# Estimates from a network trained on simulations for materials that may not exist (not first-principles results)

Compound, Method, Remark, Electron barrier from the first layer into the second [eV]
In0.75Ga0.25As/In0.25Al0.75As0.75Sb0.25 on GaAs(001), ML-HSE06 + SOC, this method failed a lab check, 0.71